Machine-learning estimates, not calculations

1. fcc aluminum(100)/hexagonal titanium(101̄1): surrogate r2SCAN+rVV10 interfacial work of separation 3.97 J m⁻²
2. half-Heusler ThNiSn(110)/tetragonal zinc silicon arsenide (110): surrogate r2SCAN+rVV10 interfacial work of separation 1.68 J m⁻²
3. hexagonal ruthenium(101̄0)/rhombohedral neodymium aluminate (101̄4): surrogate r2SCAN+rVV10 (remark: this method failed a lab check: work of separation) interfacial work of separation 1.78 J m⁻²
4. P63/mmc Mg(10-10) on Pmmn TaNi3(010): surrogate r2SCAN+rVV10 interfacial work of separation 3.39 J m⁻²
5. chalcopyrite silver aluminum telluride (110)/cubic ScNiBi(110): surrogate r2SCAN+rVV10 interfacial work of separation 1.53 J m⁻²
6. Im-3m Na(110) on P-31c Ti6O(10-10): surrogate r2SCAN+rVV10 interfacial work of separation 1.06 J m⁻²
7. P63/mmc Ru(0001) on Pnnm RuAs2(001): surrogate r2SCAN+rVV10 (remark: this method failed a lab check: work of separation) interfacial work of separation 3.5 J m⁻²
8. P63/mmc MnAs(10-10) on Im-3m W(110): surrogate r2SCAN+rVV10 interfacial work of separation 2.98 J m⁻²
9. beryllium oxide (101̄0) with a strontium(111) overlayer: surrogate r2SCAN+rVV10 (remark: this method failed a lab check: a work of adhesion's change between two substrates) interfacial work of separation 0.51 J m⁻²
10. fcc thorium(111)/monoclinic tantalum triselenide (101̄): surrogate r2SCAN+rVV10 interfacial work of separation 2.18 J m⁻²
11. C2/c BiVO4(010) on P2/c InNbO4(110): surrogate r2SCAN+rVV10 interfacial work of separation 0.94 J m⁻²
12. antifluorite diiridium phosphide (110)/hexagonal Pd₂Ge(101̄0): surrogate r2SCAN+rVV10 interfacial work of separation 3.16 J m⁻²
13. cubic MgAg(110)/delafossite cuprous chromite (11̄02): surrogate r2SCAN+rVV10 (remark: this method failed a lab check: work of separation) interfacial work of separation 1.29 J m⁻²
14. tungsten monoboride (110) with a sodium(110) overlayer: surrogate r2SCAN+rVV10 (remark: this method has passed no lab check, and failed one on pairs that react) interfacial work of separation 1.49 J m⁻²
15. β′-TaRu(110)/cubic tin telluride (100): surrogate r2SCAN+rVV10 (remark: this method failed a lab check: work of separation) interfacial work of separation 2.31 J m⁻²
16. cubic TmAu(100)/hexagonal NdGa₂(0001): surrogate r2SCAN+rVV10 interfacial work of separation 2.84 J m⁻²